Surrogate-model predictions

{"formula": "cubic PbSe(100)/cubic ScPtSb(110)", "xc": "estimated r2SCAN+rVV10", "work of separation [J/m²]": 1.15}
{"formula": "delafossite PtCoO₂(112̄0)/bct In(101)", "xc": "estimated r2SCAN+rVV10", "work of separation [J/m²]": 2.14}